* PdAg(101) surface (No. 123): ML-RPBE adsorption energy of O by RPBE 1.8 eV
* WFe3Pd2 (P4/mmm), (201) surface: an ML model of the study of adsorption in HSE06+D4 (starting from r²SCAN+rVV10's structures) adsorption energy of S by HSE06+D4 -2.8 eV
* PrTm3S6 (P21/m), (100) surface: an ML model of the study of adsorption in HSE06+D4 (starting from r²SCAN's structures) adsorption energy of H by HSE06+D4 0.5 eV
* Sc2CoCuRuSi(110) surface (No. 99): ML-RPBE adsorption energy of H by RPBE -0.9 eV
* CsBe2I5(0001) surface (No. 157): ML-RPBE adsorption energy of C by RPBE 4.8 eV
* FeAg (Pm-3m), (110) surface: an ML model of the study of adsorption in HSE06 (starting from r²SCAN's structures) adsorption energy of N by HSE06 -0.3 eV
* NaAg3HfTe4 (P-43m), (100) surface: ML-RPBE adsorption energy of O by RPBE 1.3 eV
* Ta2IrB2 (P4/mbm), (100) surface: ML-RPBE adsorption energy of H by RPBE -0.8 eV
* NaRhGeO4 (P4122), (110) surface: an ML model of the study of adsorption in HSE06 (starting from r²SCAN+rVV10's structures) adsorption energy of CO by HSE06 -2.3 eV
* KCa6O6(O2) (No. 11), (101) surface: an ML model of the study of adsorption in HSE06+D4 (starting from r²SCAN's structures) adsorption energy of F by HSE06+D4 0.0 eV
* Cu5P7(201) surface (No. 65): an ML model of the study of adsorption in HSE06+D4 (starting from r²SCAN's structures) adsorption energy of O by HSE06+D4 0.2 eV
* ZrTaGa4(11-1) surface (No. 14): ML-r2SCAN meta-GGA adsorption energy of NH2 by r2SCAN -1.0 eV
* ScBi2CuO4Br2(010) surface (No. 21): ML-RPBE adsorption energy of HCOO by RPBE -0.5 eV
* MnCuBe2(100) surface (No. 225): an ML model of the study of adsorption in HSE06 (starting from r²SCAN's structures) adsorption energy of O by HSE06 -1.7 eV
* Cu10Sn3(10-10) surface (No. 176): ML-RPBE adsorption energy of OOH by RPBE 3.6 eV
* Ti9C2N4(11-22) surface (No. 165): an ML model of the study of adsorption in HSE06 (starting from r²SCAN's structures) adsorption energy of H by HSE06 -1.3 eV
* HfCu2Ga3(130) surface (No. 65): ML-r2SCAN meta-GGA adsorption energy of S by r2SCAN -2.3 eV
* Hf(P2S6)2(114) surface (No. 88): an ML model of the study of adsorption in HSE06 (starting from r²SCAN's structures) adsorption energy of CO by HSE06 -0.3 eV
* Ru3Ni3Hf2(10-10) surface (No. 193): an ML model of the study of adsorption in HSE06+D4 (starting from r²SCAN's structures) adsorption energy of CO by HSE06+D4 -2.7 eV
* Al2SiO5(011) surface (No. 63): ML-r2SCAN meta-GGA adsorption energy of H2O by r2SCAN -1.2 eV
* thallium gallium telluride(110) surface (No. 122): ML-RPBE adsorption energy of O by RPBE 1.4 eV
* Ti12Ni3B4PdC12(01-12) surface (No. 156): an ML model of the study of adsorption in HSE06 (starting from r²SCAN's structures) adsorption energy of H by HSE06 -0.9 eV
* iron monoaluminide(111) surface (No. 70): ML-RPBE adsorption energy of O by RPBE -1.1 eV
* SiPo (R3m), (11-23) surface: ML-r2SCAN meta-GGA adsorption energy of H by r2SCAN -0.1 eV
* Co10Al6B(0001) surface (No. 162): ML-r2SCAN meta-GGA adsorption energy of H by r2SCAN -0.6 eV
* Sc3RuB7 (Cmcm), (010) surface: ML-RPBE adsorption energy of OH by RPBE -1.8 eV
* Sc7AlTe8(001) surface (No. 123): ML-RPBE adsorption energy of H by RPBE -0.1 eV
* tungsten diarsenide(010) surface (No. 36): ML-RPBE adsorption energy of H by RPBE -0.2 eV
* C30H46(011) surface (No. 2): an ML model of the study of adsorption in HSE06+D4 (starting from r²SCAN's structures) adsorption energy of N by HSE06+D4 2.0 eV
* LaYAg4 (C2/m), (201) surface: ML-r2SCAN meta-GGA adsorption energy of N by r2SCAN -1.4 eV
* Ta4IrSi3 (I4/mcm), (332) surface: an ML model of the study of adsorption in HSE06 (starting from r²SCAN's structures) adsorption energy of O by HSE06 -2.1 eV
* Sc2Ru2Si2C (C2/m), (201) surface: an ML model of the study of adsorption in HSE06 (starting from r²SCAN's structures) adsorption energy of O by HSE06 -1.7 eV